Surrogate-model predictions

With ML-estimated r2SCAN+rVV10, we obtain for tetragonal Ta₄N₅ (001) with a bcc Cr (100) overlayer a work of separation of 4 J/m².

With ML-estimated r2SCAN+rVV10, we obtain for D03 LaMg₃ (110) with an orthorhombic Cu₂GeTe₃ (010) overlayer a work of separation of 1.6 J/m².

Calculations on trigonal Ti₃O (101̄0) with a cubic FeNi₃ (100) overlayer with ML-estimated r2SCAN+rVV10 yield a work of separation of 4.7 J/m².

With ML-estimated r2SCAN+rVV10, we obtain for orthorhombic PtGe (011) with a cubic La (100) overlayer a work of separation of 3 J/m².

With ML-estimated r2SCAN+rVV10, we obtain for orthorhombic FeP₂ (101) with a cubic YP (100) overlayer (remark: this method failed a lab check: work of separation) a work of separation of 1.9 J/m².

Calculations on rhombohedral InF₃ (011̄2) with a hexagonal Cr₂AlC (0001) overlayer with ML-estimated r2SCAN+rVV10 (remark: this method failed a lab check: work of separation) yield a work of separation of 2.6 J/m².

Calculations on P63/mmc Ti3AlC2(0001) on P63/mmc YSF(0001) with ML-estimated r2SCAN+rVV10 (remark: this method failed a lab check: work of separation) yield a work of separation of 1.5 J/m².

With ML-estimated r2SCAN+rVV10, we obtain for I4/mmm WSi2(101) on I4/mmm Gd2BiO2(103) a work of separation of 1.7 J/m².

With ML-estimated r2SCAN+rVV10, we obtain for tetragonal Sn (110) with a CsCl-type YbIn (110) overlayer a work of separation of 1.6 J/m².

With ML-estimated r2SCAN+rVV10, we obtain for cubic GaP (100) with a L12 HfIr₃ (100) overlayer (remark: this method failed a lab check: work of separation) a work of separation of 4.4 J/m².

Calculations on monoclinic HfZrO₄ (001) [ferroelectric hafnia (100)] with a tetragonal HfH₂ (112) overlayer with ML-estimated r2SCAN+rVV10 (remark: this method failed a lab check: work of separation) yield a work of separation of 1.7 J/m².

With ML-estimated r2SCAN+rVV10, we obtain for tetragonal Y₂BiO₂ (001) with a hexagonal Sr (101̄1) overlayer a work of separation of 2 J/m².